Estimates, from a fitted model

# ML-estimated E_g [electron volts]; ML-estimated compression modulus [GPa]; ML-estimated Debye temperature θ_D [K]; ML-estimated thermal conductivity [W/mK]; ML-estimated formation energy [eV per atom]
NaSr2ScO4 5.50 101 492 3.88 -3.12
In$_{2}$FeSe$_{0.27}$S$_{3.73}$ (Fd$\bar{3}$m) 1.40 66 269 1.90 -0.69
K0.25Na0.75I 5.55 14.8 150 1.20 -1.54
Li1 Nb1 O5 Si1 4.42 93 566 3.26 -2.93
B5 Ba1 Li1 O9 5.64 43.1 432 2.44 -2.80
In$_{0.74}$Ga$_{0.26}$As (indium gallium arsenide) 0.56 62 259 8.8 -0.31
Sr3N0.92Se0.003O0.057Sb 1.13 52 293 1.73 -1.14
SrHfTe3 0.62 43.0 181 0.68 -1.33
Ag1 O7 Sb1 Te2 3.32 54 293 1.45 -1.16
BiTe$_{0.2}$BrO$_{0.8}$ 1.51 39.5 155 0.81 -1.03
Tl1.92Sb0.08Mn2O7 1.70 200 382 3.35 -1.46
Cl2 Fe1 O6 3.11 20.3 261 2.88 -0.37
Sr$_{2}$DyTaO$_{6}$ (strontium dysprosium tantalum oxide) 4.53 146 427 2.49 -3.48
CsAlTe$_{2}$ (cesium aluminum telluride) 2.76 13.0 115 1.03 -1.01
B4 Co3 O12 Tb1 2.67 186 594 4.99 -2.35
Cu$_{2}$Sn$_{0.27}$Si$_{0.73}$S$_{3}$ 1.87 83 329 1.41 -0.53